Machine-learning estimates, not calculations

compound, space group, system, method, remark, result
3C-SiC, -, Sc at a site normally held by C as a nearest neighbour of Ti substituting for C, ML-predicted HSE06, shallow levels aren't counted, (+2/+1) level measured from the valence band maximum 0.72 eV
theta-Al2O3, -, "Be_Al substitution paired with an extra, interstitial K atom", surrogate HSE06, -, binding energy (attraction positive) for Be_Al(-1) + K_i(+1) → Be_Al–K_i(0) 1.09 eV
wurtzite ZnO, P63mc, Si-on-O substitution immediately neighbouring a single Na atom replacing Zn, ML-HSE06, shallow levels aren't counted, 0/-1 thermodynamic level (from VBM) 2.06 eV
Sc2O3, Ia-3, "W on the Sc site paired with a Sc vacancy, q = 0, bixbyite", ML-estimated HSE06, -, migration barrier 3.19 eV
"SiGe, ordered as zinc blende (the real alloy is random)", -, Co interstitial beside interstitial Co, surrogate HSE06, -, binding energy of the complex formed via Co_i(0) + Co_i(+1) → Co_i–Co_i(+1) 0.26 eV
"crystalline InGaZnO4, with Ga and Zn ordered in rows", -, complex of a Cd atom occupying an In site and Nb substituting for In, ML-predicted HSE06, -, reaction energy gain for Cd_In(0) + Nb_In(+2) → Cd_In–Nb_In(+2) 0.26 eV
m-ZrO2, -, zirconium atom at an interstitial site beside a chlorine atom occupying an oxygen site, ML-HSE06, -, pair binding energy for a Fermi level at the conduction band's bottom 0.7 eV
β-Si3N4, -, nearest-neighbour pair of a vacancy on the Si sublattice and the B_Si substitutional defect, surrogate HSE06, -, binding energy for all-neutral constituents 1.29 eV
2H-WSe2, -, one B atom in place of a host W atom paired with Na substituting for W at nearest-neighbour distance, ML-predicted HSE06, -, binding energy (positive if they attract) (between neutral defects) 1.68 eV
Y3Al5O12, -, "interstitial Mo [+2], garnet", estimated HSE06, -, hopping barrier for long-range diffusion 1.24 eV
silicon, -, Al interstitial carrying total charge +3, ML-r2SCAN, -, migration barrier 0.93 eV
zinc-blende ZnTe, -, +3 state of Br(i), ML-estimated HSE06, -, kinetic barrier to long-range diffusion 1.04 eV
quartz (SiO2), P3221, single Sc atom replacing Si adjacent to P substituting for Si, ML-predicted HSE06, -, binding energy of the complex formed via P_Si(+1) + Sc_Si(-1) → P_Si–Sc_Si(0) 1.51 eV
wurtzite AlN, P63mc, C on Al's site next to a vacancy of Al, ML-HSE06, -, charge-conserving binding energy for C_Al(+1) + v_Al(-3) → C_Al–v_Al(-2) 2.64 eV
hexagonal La2O3, -, Hf_La-P_La pair, ML-estimated HSE06, -, E_B (neutral) 0.62 eV
monoclinic HfO2, P21/c, La occupying one Hf site as a nearest neighbour of an interstitial F atom, surrogate HSE06, shallow levels aren't counted, transition level above valence band (0/-2) 1.69 eV
TaC, -, "vacancy-mediated Ge_C (V_C partner), rock-salt", estimated r2SCAN, -, kinetic barrier to long-range diffusion 4.01 eV
BN, -, "0 state of diffusing Cr interstitials, hexagonal", ML-predicted r2SCAN, -, long-range migration barrier 0.28 eV
alpha-GaN, -, Y substituting for Ga next to substitutional Y on the Ga sublattice, ML-predicted HSE06, -, binding energy with pair and constituents neutral -0.11 eV
zinc-blende InP, -, Li_i defect and interstitial Cl on neighbouring sites, estimated HSE06, shallow levels aren't counted, ε(+2/0) − E_V 0.51 eV
rutile SnO2, P42/mnm, Mg atom occupying a Sn site next to a Zr atom occupying a Sn site, estimated HSE06, -, defect-pair binding energy for Mg_Sn(0) + Zr_Sn(0) → Mg_Sn–Zr_Sn(0) 0.56 eV
Ge, Fd-3m, "migration of interstitial Pd, diamond-cubic, charge +1", ML-HSE06, -, energy barrier for diffusion (excluding formation) 0.15 eV
bixbyite In2O3, -, Ca on the In sublattice next to one Sb atom in place of a host In atom, ML-predicted HSE06, -, complex binding energy for total charge +1 0.93 eV
ZrSiO4, I41/amd, "interstitial Co next to interstitial vanadium (V, which isn't a vacancy)", surrogate HSE, shallow levels aren't counted, (1+/2+) double donor level below the conduction band 1.98 eV